At the ML-r²SCAN level, rhombohedral Sn2AsS (#166) shows a formation energy of -0.21 eV/atom.